Estimates, from a fitted model

# ML-estimated bulk modulus [GPa]; ML-estimated Debye temperature Θ_D [K]
LiZnF3 79 460
SiC0.9865Se0.0305B0.015 200 1000
AlScSi 90 560
Ta0.6Nb0.4NO 280 520
Ho2Ba5Nb2N2O18 80 340
SbTe 38 170
Li2BaGe2Ti3C2 90 410
ordered ZrSn0.5Si0.5 120 370
Sr2Tl 23 140
Zr2V6ZnO20 53 370
Ge17O31 100 520
Al0.22Ge0.78 63 320
YFeV2O8 100 440
Nb0.7Mo0.3 [Im-3m] 200 320
BaCu5O8 90 370
AlB 140 740
Fe(AsS2)2 31 250
Mn23B6 [Fm-3m] 190 550
K1.4Na0.6MgC2O6 56 460
Al2.01SiO4.9F1.1H0.43 160 810
Cd3N1.98P0.02 [I4/mmm] 110 280
Ba0.08Sn0.92O 35 270
SrMn4P12 110 570
KN8 18 280
CsGa(SiO3)2 50 390
Nb3.36Ni9.64 [R-3m] 210 410
Au2Pt 210 200
Sm2Pt2O7 210 410
NH4V4O6Br 78 430
Cu0.8Ni0.2 [Fm-3m] 150 360
Ti3Si0.67Ge0.33C2 [P63/mmc] 180 750
Mg0.1Mn0.9O 150 520